BaCaTe2 (R-3m) by ML-r2SCAN+rVV10 → hole mass 0.62 m_e
monoclinic NdHo₃S₆ (P2₁/m, #11) by ML-r2SCAN → hole mass 0.73 m_e
hexagonal AlAsS (P6₁, #169) by ML-r2SCAN+rVV10 → hole mass 0.96 m_e
cubic RaBaZrSiO₆ (F-43m, #216) by ML-r2SCAN → hole mass 1.96 m_e